Rough figures, taken from calculations and perturbed at random

| compound | space group | case | functional | remark | result |
|---|---|---|---|---|---|
| 4H-silicon carbide | - | defect pair of O replacing C and As replacing Si | approximate HSE | - | binding energy of the complex for (As$_{Si}$–O$_{C}$)$^{•••}$ from As$_{Si}^{•}$ + O$_{C}^{••}$ (isolated defects minus complex) -1.76 eV |
| corundum (aluminum oxide) | - | defect pair of Zr replacing Al and N replacing O | approximate HSE | - | binding energy of the complex for (N$_{O}$–Zr$_{Al}$)′ from N$_{O}$′ + Zr$_{Al}^{×}$ (isolated defects minus complex) -0.25 eV |
| monoclinic HfO2 | P21/c | Ti on Hf's site next to Y on Hf's site | approximate HSE | - | binding energy of the complex for (Ti$_{Hf}$–Y$_{Hf}$)′′′ from Ti$_{Hf}$′′ + Y$_{Hf}$′ (isolated defects minus complex) -0.41 eV |
| β-gallium(III) oxide | - | defect pair of a Ga vacancy and S replacing O | approximate HSE | S_O–v_Ga can rearrange into a lower defect; v_Ga can rearrange into a lower defect | binding energy of the complex for (S$_{O}$–V$_{Ga}$)$^{×}$ from S$_{O}^{×}$ + V$_{Ga}^{×}$ (isolated defects minus complex) 3.78 eV |
| alpha-quartz SiO2 | P3221 | P on Si's site next to S on O's site | approximate HSE | - | binding energy of the complex for (P$_{Si}$–S$_{O}$)$^{•}$ from P$_{Si}^{•}$ + S$_{O}^{×}$ (isolated defects minus complex) -0.01 eV |
| HfZrO4 | Pc | F on O's site next to Y on Hf's site, an ordered alloy | approximate HSE | - | binding energy of the complex for (F$_{O}$–Y$_{Hf}$)′′ from F$_{O}$′ + Y$_{Hf}$′ (isolated defects minus complex) 0.23 eV |
| IGZO | P2/m | defect pair of H in an interstitial position and an In vacancy, chemically ordered alloy | approximate HSE | the host may rearrange around v_In–H_i(+1); the host may rearrange around v_In(0) | binding energy of the complex for (V$_{In}$–H$_{i}$)$^{•}$ from V$_{In}^{×}$ + H$_{i}^{•}$ (isolated defects minus complex) 1.45 eV |
| baddeleyite (zirconium dioxide) | - | defect pair of an O vacancy and Sc replacing Zr | approximate HSE | - | binding energy of the complex for (Sc$_{Zr}$–V$_{O}$)$^{×}$ from Sc$_{Zr}$′ + V$_{O}^{•}$ (isolated defects minus complex) 0.53 eV |
| wurtzite gallium(III) nitride | P6$_{3}$mc | defect pair of Zn replacing Ga and F replacing N | approximate HSE | - | binding energy of the complex for (F$_{N}$–Zn$_{Ga}$)$^{•}$ from F$_{N}^{••}$ + Zn$_{Ga}$′ (isolated defects minus complex) 1.47 eV |
| diamond cubic silicon | Fd$\bar{3}$m | defect pair of a substitutional Sb impurity and a substitutional Pt impurity | approximate HSE | - | binding energy of the complex for (Pt$_{Si}$–Sb$_{Si}$)′ from Pt$_{Si}$′ + Sb$_{Si}^{•}$ + e⁻ (isolated defects minus complex) 0.89 eV |
| wurtzite aluminum nitride | - | defect pair of H in an interstitial position and Ti replacing Al | approximate HSE | - | binding energy of the complex for (Ti$_{Al}$–H$_{i}$)$^{••}$ from Ti$_{Al}^{•}$ + H$_{i}^{•}$ (isolated defects minus complex) -0.68 eV |